Calculated results with some random noise added

At the approximate DFT-HSE06 level, an interstitial H atom complexed with In on the Ga site in gallium(III) nitride shows a pair binding energy (> 0 is attractive) for neutral defects of -0.07 eV. At the approximate DFT-HSE06 level, Y on the Hf site complexed with Si on the Hf site in ferroelectric orthorhombic hafnia shows a charge-state transition level (0/1-) under the CBM of 5.51 eV.